Neither calculated nor measured, every value below is a machine-learned model's estimate of what the named method would find. Some random noise has been added.

The ML-estimated r2SCAN+rVV10 relaxed work of adhesion for the interface between Pb(001) and WSi2(110) (molybdenum disilicide structure) containing B at an areal density of 2.8 nm^-2 (remark: this method has passed no lab check, and failed one on pairs that react) is 1.4 J/m2.
For Al(001) on β-gallia-type Ga2O3(010) with an amount of C equivalent to 1.50 ML where the two meet (remark: not checked against measurements), ML-estimated r2SCAN gives the relaxed work of separation as 1.8 J/m².
Evaluating the work of separation (relaxed separated slabs minus the joined interface, per unit area, with the impurity on its preferred side) for the interface between Bi(0001) and Ga2O3(100) (β-gallia structure) containing Cl impurities at 1.4e15 cm⁻² (remark: not checked against measurements) with ML-estimated r2SCAN gives about 0.0 J/m².
[ML-estimated r2SCAN] The relaxed film-substrate work of separation for HfSi(210) (FeB structure) coated with Sn(100), with Mn at a dose of 6.6e14 cm^-2 at the boundary (remark: not checked against measurements) is 2.22 J/m².
The entry for an interface holding 1.44 ML of N between Pb(001) and tugarinovite-type WO2(111) (remark: this method has passed no lab check, and failed one on pairs that react) records the ML-estimated r2SCAN+rVV10 interfacial work of separation (both surfaces relaxed, impurity retained by the one that binds it more strongly) as 0.5 J/m2.
